Surrogate-model predictions (not calculations)

1. ZnBaAsF (space group P4/nmm, No. 129), C(As) center: ML-r2SCAN with HSE06 band edges (remark: further charges may be stable) transition level above valence band (0/-1) 0.5 eV
2. BP (space group F-43m), Sn on P's site: ML-r2SCAN with HSE06 band edges (remark: further charges may be stable) transition level above valence band (0/-1) 0.6 eV
3. Bi2TeS2 (space group Pnma, No. 62), V(Bi) center: ML-DD-RSH-CAM (remark: further charges may be stable) transition level above valence band (0/-1) 0.5 eV
4. K2FrAs (space group P-3m1, No. 164), Pm(K) center: ML-r2SCAN+rVV10 with HSE06 band edges (remark: further charges may be stable; 4f levels left out) transition level above valence band (0/-1) 1.1 eV
5. HfSnS3 (space group Pnma), Mn on Sn's site: ML-r2SCAN+rVV10 with HSE06 band edges (remark: further charges may be stable) transition level above valence band (0/-1) 1.3 eV
6. LaSrSbTe (space group R3m, No. 160), N(Te) center: ML-DFT-HSE06 (remark: further charges may be stable) transition level above valence band (0/-1) 0.0 eV
7. Ba2La2B4O11 (space group C2/c, No. 15), Mg(La) center: ML-r2SCAN with HSE06 band edges (remark: further charges may be stable) transition level above valence band (0/-1) 1.5 eV
8. CdSb-type ZnAs, Si(As) center: ML-DFT-HSE06 (remark: further charges may be stable) transition level above valence band (0/-1) 0.0 eV